Machine-learning estimates, not calculations

beta-silicon nitride [P63/m, no. 176], Te–Sn defect pair (Te_N–Sn_Si)
functional: surrogate DFT-HSE06
remark: shallow levels aren't counted
ε(+/−) − Ev: 3.19 eV

bixbyite In2O3 [Ia-3], Li on In's site next to Y on In's site
functional: ML-DFT-HSE06
remark: shallow levels aren't counted
ε(+/0) − Ev: 0.67 eV

monoclinic zirconia, Co diffusing interstitially, 2+ charge state
functional: ML-estimated DFT-r2SCAN
migration barrier: 3.08 eV

low quartz (silica), O–Cu defect pair (O_i–Cu_i)
functional: ML-estimated DFT-HSE06
Eb ((Cu_i–O_i)^{0} from Cu_i^{+} + O_i^{-}, positive means attraction): 2.44 eV

HfO2 (hafnium oxide) [Pca21, no. 29], H–Be defect pair (H_i–Be_Hf)
functional: ML-estimated DFT-HSE06
remark: shallow levels aren't counted
ε(−/3−) − Ev: 4.69 eV

4H-silicon carbide [P63mc, no. 186], H–Te defect pair (H_i–Te_Si)
functional: ML-DFT-HSE06
Eb (EF at the VBM, positive means attraction): -0.81 eV

GeO2 [P42/mnm], In migration by the interstitial mechanism, rutile, charge +1
functional: ML-DFT-r2SCAN
migration barrier: 0.71 eV

wurtzite beryllium oxide, Be-vacancy-assisted migration of Be-site Sc, 1- charge state
functional: ML-estimated DFT-r2SCAN
migration barrier: 2.36 eV